Task: estimate the ML-r2SCAN result for La₂AgAl [Amm2].
Answer: ratio of absorption cross-section to particle volume for a small sphere suspended in water at wavelengths of 400 to 700 nm 22.7 μm²/μm³